# Output of a DFT surrogate (not simulated directly)

bilayer GeSn2Te2 | ML-r2SCAN+rVV10 (remark: this method failed a lab check) | work of separation 0.344 J/m²